ML estimates for materials that may not exist (not simulated directly).

Compound; Space group; Case; Theory; Remark; Result
monoclinic RbCN; C2/m; -; ML-r2SCAN; -; estimated band-gap energy 5.0 eV
monoclinic HfPd₂Cu₃; C2/m; (11-2) face; ML-r2SCAN; -; workfunction 4.5 eV
Sc2CdSbTe6; P63mc; -; ML-HSE06+D3; -; estimated band-gap energy 0.0 eV
non-crystalline Zn₀.₅₄Al₀.₁₉Sn₀.₁₈Ga₀.₀₉Ox; -; -; ML-r2SCAN+rVV10; a learned potential made the glass; formation energy per atom (E_form) -2.0 eV per atom
Y3Tl5; Cmcm; (111) surface; ML-r2SCAN; -; workfunction 3.7 eV
tetragonal Y₂MgSi₂; P4/mbm; Mg and Y on each other's sites, charge: 0; ML-r2SCAN; -; ΔE for site exchange of a nearby atom pair 2.0 eV
non-crystalline Si-Sr-Ta-O-N (cation ratio Si:Sr:Ta = 71:17:12, N/(N+O) = 0.35); -; -; an ML model of a learned potential; -; volumetric mass density 3.7 g/cm3
lead iodide monolayer in contact with nickel disilicide (110); -; -; ML-r2SCAN+rVV10 with HSE06 band edges; this method failed a lab check; Schottky barrier to the conduction band 0.3 eV
non-crystalline Hf₀.₅₁Si₀.₂₈Al₀.₂₁Ox; -; -; ML-r2SCAN with HSE06's shift; "a learned potential made the glass; this method failed a lab check"; estimated Tauc optical gap 5.9 eV
Ag alloyed with Sn (T = 700 K); -; -; ML-r2SCAN; -; free energy of grain boundary segregation -0.1 eV
orthorhombic Cd₇P₁₀; Fdd2; (110) face; ML-r2SCAN+rVV10; -; γ_surf 0.8 J/m²
monoclinic Y₂MoO₆(010)/cubic rubidium hydride (100); -; -; ML-r2SCAN+rVV10; this method failed a lab check; ideal work of separation (W_sep) 0.6 J/m²
In₀.₁₂₅Al₀.₈₇₅As₀.₆₈₇₅P₀.₃₁₂₅/aluminum arsenide on a (001) GaAs₀.₃₇₅P₀.₆₂₅ substrate; -; -; ML-HSE06+SOC; this method failed a lab check; band offset VBM(In₀.₁₂₅Al₀.₈₇₅As₀.₆₈₇₅P₀.₃₁₂₅) − VBM(AlAs) 0.0 eV
orthorhombic Tm₂NiSn₆; Cmmm; -; ML-r2SCAN; -; modulus of rigidity (G) 46 GPa
rhombohedral ZnTiO₃; R3c; neutral vacant Zn site, Zn-rich; ML-r2SCAN; -; energy of formation 5.9 eV
monoclinic YCaO₂; Pc; Ca on the Y site, in the growth regime where the defect forms most readily; ML-r2SCAN with HSE06 band edges; further charges may be stable; defect formation energy at mid-gap -0.5 eV
monoclinic Sr₂Ge₂MoP₂Pd₄; P2/m; (001) face; ML-r2SCAN; -; workfunction 2.7 eV
ZnGaAl2; P63/mmc; -; ML-r2SCAN; -; formation energy per atom 0.1 eV per atom
Hg0.375Zn0.625S0.625Se0.375/Hg0.3125Zn0.6875Se on InP(001); -; -; ML-HSE06+SOC; this method failed a lab check; band offset VBM(Hg₀.₃₇₅Zn₀.₆₂₅S₀.₆₂₅Se₀.₃₇₅) − VBM(Hg₀.₃₁₂₅Zn₀.₆₈₇₅Se) -0.2 eV
Ho3ScO6; R-3; -; ML-r2SCAN0; without LO-TO splitting; highest optical phonon frequency at Γ 659 cm-1
triclinic Tm₃In; P-1; (11-2) face; ML-r2SCAN; -; workfunction 3.6 eV
Ta₃Co gate electrode on a-SiO₂; -; -; ML-r2SCAN; a learned potential made the glass; unrelaxed work of separation 2.3 J/m²
rhombohedral Hf₂NbInMoO₁₀; R3m; -; ML-r2SCAN; -; high-frequency dielectric constant 5.8
orthorhombic Y₆Pt₂In; Immm; (105) face; ML-r2SCAN; -; γ_surf 1.1 J/m²
monoclinic Ga₄GeO₈; C2/m; Cr on the Ga site, in the growth regime where the defect forms most readily; ML-r2SCAN with HSE06 band edges; further charges may be stable; defect formation energy at mid-gap 0.2 eV
nickel(001) bonded to fluorite-structured lead fluoride (111); -; -; ML-r2SCAN+rVV10 with HSE06 band edges; -; Schottky barrier to the conduction band 2.4 eV
cubic LuAl₃Cr₄O₁₂; Im-3; -; ML-r2SCAN; -; estimated band-gap energy 2.7 eV
monoclinic Ca₂Ti₂SnO₈; C2/m; -; ML-HSE06; -; estimated band-gap energy 4.6 eV
orthorhombic CsLu₂CuTeSe₃; Cmc2₁; -; ML-r2SCAN+rVV10; -; estimated band-gap energy 1.1 eV
monoclinic La₅Mg₆Sc₂N₁₁; C2/c; native La interstitial, in the growth regime where the defect forms most readily; ML-r2SCAN with HSE06 band edges; further charges may be stable; defect formation energy at mid-gap 3.6 eV
amorphous Si55La30K15 oxide; -; -; ML-r2SCAN+rVV10; a learned potential made the glass; Young's modulus 61 GPa
manganese monosilicide gate electrode on a-SiO₂; -; -; ML-r2SCAN; a learned potential made the glass; unrelaxed work of separation 0.4 J/m²